formula, symmetry, method, plasma energy ħω_p [eV]
Nb2V3Ni3Pd10Pt54, I4122, ML-DFT (r2SCAN), 3.3
Zr₅Co₄Ni, Cmcm, ML-DFT (r2SCAN), 3.1
Ti₆Ga₆Te₃IrRu₂, Cm, ML-DFT (r2SCAN), 1.7
Y₄SiCSb, Cmcm, ML-DFT (r2SCAN), 2.4